These calculated values have been blurred a little, so none is exact.

Estimated ΔE_seg (GaAs bulk → interface) for Be in place of Al or Ga at the interface of Al0.5Ga0.5As on GaAs(001) (0.78×10¹⁴ per cm²) (approximate r2SCAN meta-GGA): about -0.01 eV.
Within the approximate PBE0 approximation, the transition level ε(0/-1) measured from the VBM for the complex formed by Sn on the Si site and a vacancy on the O sublattice (SnSi–VO) in quartz (silica) (P3_221, No. 154) takes the value 7.57 eV.
Using approximate HSE06+SOC, we find that the conduction band discontinuity ΔE_c (positive if higher in the second layer) for In0.1875Ga0.8125As/In0.6875Ga0.3125P on In0.6875Ga0.3125P(001) is about 0.30 eV.
With the approximate r2SCAN meta-GGA functional, the work of separation with slabs frozen at the interface geometry for the a-Al2O3–V3Pt interface (remark: a learned potential made the glass) works out to about 2.52 J/m².
Evaluating the transition level ε(-1/-2) measured down from the CBM for the complex formed by O on the N site and a vacancy on the Si sublattice (ON–VSi) in sinoite (disilicon dinitride oxide) (remark: O_N–v_Si can rearrange into a lower defect) with approximate HSE06 hybrid DFT gives 3.65 eV.
Based on approximate r²SCAN (VASP, relaxed, k points: 4, spin orbit: False), the ΔSBH for electrons for the tin dopant replacing silicon at site 3 of atomic plane 3 (coordinated by 4 Si) at the interface between silicon and amorphous Ni0.50Si0.50, sample 4 is estimated at 0.01 eV.
For the lowest calculated energy vs. the NN pair (charge +1, separation 3.61 Å) of the complex formed by S on the C site and Sc on the Si site (SC–ScSi) in 4H-silicon carbide (P6_3mc, No. 186), approximate r2SCAN meta-GGA yields about 0.58 eV.
The approximate HSE06 hybrid DFT prediction for the transition level ε(+1/0) measured down from the CBM of the complex formed by Cd on the Ga site and Mn on the Ga site (CdGa–MnGa) in wurtzite gallium nitride (P6_3mc, No. 186) is 2.1 eV.
With approximate HSE06 hybrid DFT, the E_m (3D) for diffusion of Si-site N via Si vacancies in SiC (silicon carbide) (F-43m, No. 216, 3C, charge state -1, unpaired electrons: 2) is 5.75 eV.
Within approximate r²SCAN+rVV10, the work of separation W_sep for orthorhombic SiSe2 (110)/orthorhombic SrHfO3 (010) comes to about 0.1 J/m².
For the complex formed by C on the O site and Ta on the Zr site (CO–TaZr) in monoclinic zirconia (P2_1/c, No. 14), the approximate r2SCAN meta-GGA lowest calculated energy vs. the NN pair (charge -1, separation 3.88 Å) is 0.8 eV.
Approximate r2SCAN meta-GGA | Tl_Ge or Tl_Si at the Ge/Si(110) interface (1.59×10¹⁴ per cm²) | solute segregation energy ΔE_seg referenced to a bulk-like site in Ge | 0.0 eV
The approximate r2SCAN meta-GGA functional places the lowest calculated energy vs. the NN pair (charge -2, separation 4.54 Å) for the complex formed by In on the Hf site and In on the Hf site (InHf–InHf) in m-hafnium oxide at about -0.05 eV.
The approximate r²SCAN+rVV10 functional places the work of separation W_sep for cubic Ge (100)/tetragonal Ba2ZnN2 (001) at about 2.27 J/m².
What does approximate r2SCAN meta-GGA give for the grain boundary segregation energy for the lowest-energy site of the Ru(Ir) alloy at 900 K? 0.10 eV.
